Estimates, from a fitted model

Table. ML-estimated thermal conductivity [W m⁻¹ K⁻¹].
LaO0.52F0.48BiSSe: 1.0
BaCr2S4: 1.8
Pb0.3Sn0.7O: 2.8
CdAs2F12: 1.5
barium nitride: 1.1
AgSe: 2.3
Zn0.4Mg0.6Se: 3.8
Er2Te2Se: 1.4
Ca4InB3O10: 2.4
Ga2Mn (#70): 11
Mg2Ge0.9Si0.1: 4.3
Co4Mn2As5 (#164): 6.3
YbTi2Sb2: 4.2
Sr4Br3F5: 1.9
YbMg2Sn2: 6.2
Mg5In2S8: 2.9
Ga2Ni4P4Se7: 4.3
RbAgB8O13: 2.7
ScBiS3: 1.1
NdRbSe4: 1.0
Sc0.4Yb1.6Si2O7: 3.9
NaGdSe2: 2.2
Ge2WO5: 4.9
SrMg(SiO3)2: 4.2
ZnCl (#216): 2.4
LaBiO3: 1.4
CuBiSe2: 0.76
Ca0.9Sr0.1F2: 5.2
Mg0.2In0.8O: 6.3
GdYAgAsS6: 0.71
HoAgSe2: 0.9